Formula & Space group & Case & Theory & Ionisation energy [eV] \\
\hline
sodium manganese trifluoride (110) & #221 & from the bulk band edges & ML-HSE & 6.7 \\